At the ML-r2SCAN+rVV10 level, In(101) on top of anti-rutile-type Ti2N(111) (remark: this method failed a lab check) shows a separation work of 1.85 J m-2.
According to ML-r2SCAN+rVV10, Nb(110) on top of Co2Si-type Ni2Si(101) (remark: this method failed a lab check) has a separation work of 4.50 J m-2.
At the ML-r2SCAN+rVV10 level, Y(0001) on top of rock salt-type NaCl(001) (remark: this method failed a lab check) shows a separation work of 0.44 J m-2.
At the ML-r2SCAN+rVV10 level, Sn(100) on ZnO(11−20) (wurtzite structure) (remark: this method failed a lab check) shows a separation work of 0.84 J m-2.
According to ML-r2SCAN+rVV10, Pb(001) on B-ended Mo2B(001) (CuAl2 structure) (remark: this method failed a lab check) has a separation work of 1.52 J m-2.
According to ML-r2SCAN+rVV10, Ca(111) on Pt2Si(101) (ThH2 structure) (remark: this method failed a lab check) has a separation work of 2.78 J m-2.
According to ML-r2SCAN+rVV10, Zn(0001) on Si-ended Ti3SiC2(0001) (312 MAX structure) (remark: this method failed a lab check) has a separation work of 1.71 J m-2.
At the ML-r2SCAN+rVV10 level, Ba(110) on B-ended TiB2(0001) (aluminium diboride structure) (remark: this method failed a lab check) shows a separation work of 3.16 J m-2.
According to ML-r2SCAN+rVV10, Pt(001) on top of SiO2(0001) (quartz type) (remark: this method failed a lab check) has a separation work of 0.38 J m-2.
According to ML-r2SCAN+rVV10, Sn(100) on top of Si3N4(0001) (α-silicon nitride type) (remark: this method failed a lab check) has a separation work of 0.92 J m-2.
At the ML-r2SCAN+rVV10 level, Re(0001) on Sr-ended SrZrO3(101) (orthorhombic perovskite structure) (remark: this method failed a lab check) shows a separation work of 1.08 J m-2.
According to ML-r2SCAN+rVV10, Cu3Au(111) on top of rhombohedral oxyfluoride-type YOF(0001) (remark: this method failed a lab check) has a separation work of 0.45 J m-2.
According to ML-r2SCAN+rVV10, Sn(100) on B-ended AlB2(0001) (aluminium diboride structure) (remark: this method failed a lab check) has a separation work of 1.39 J m-2.
According to ML-r2SCAN+rVV10, Ni(111) on top of fluorite-type CdF2(110) (remark: this method failed a lab check) has a separation work of 1.24 J m-2.
At the ML-r2SCAN+rVV10 level, Pd(111) on top of rock salt-type KCl(110) (remark: this method failed a lab check) shows a separation work of 0.61 J m-2.
According to ML-r2SCAN+rVV10, Co(0001) on top of C(001) (diamond type) (remark: this method failed a lab check) has a separation work of 3.77 J m-2.
At the ML-r2SCAN+rVV10 level, Pt(001) on Ta-ended TaN(10−12) (tungsten carbide structure) (remark: this method failed a lab check) shows a separation work of 5.50 J m-2.
According to ML-r2SCAN+rVV10, Cu(111) on Al-ended Ti2AlN(0001) (211 MAX structure) (remark: this method failed a lab check) has a separation work of 3.36 J m-2.
At the ML-r2SCAN+rVV10 level, Y(0001) on top of N-terminated TaN(0001) (tungsten carbide type) (remark: this method failed a lab check) shows a separation work of 5.48 J m-2.
According to ML-r2SCAN+rVV10, Cu(001) on top of bixbyite-type Sc2O3(110) (remark: this method failed a lab check) has a separation work of 1.14 J m-2.
According to ML-r2SCAN+rVV10, Mg(0001) on Y2Si2O7(110) (thortveitite structure) (remark: this method failed a lab check) has a separation work of 0.69 J m-2.
According to ML-r2SCAN+rVV10, Al3Sc(111) on top of Ti-terminated Mn5Si3-type Ti5Si3(10−11) (remark: this method failed a lab check) has a separation work of 2.82 J m-2.
At the ML-r2SCAN+rVV10 level, Pt(111) on top of MnP-type NiSi(210) (remark: this method failed a lab check) shows a separation work of 4.07 J m-2.
At the ML-r2SCAN+rVV10 level, CuAu(101) on top of B-type pentoxide-type Nb2O5(111) (remark: this method failed a lab check) shows a separation work of 0.73 J m-2.